Estimated by a model fitted to DFT

Formula & Method & Work of separation [J/m²] \\
\hline
P6/mmm BaAg5(10-10) on Fd-3m LiGa(100) & ML-r²SCAN+rVV10 & 1.68 \\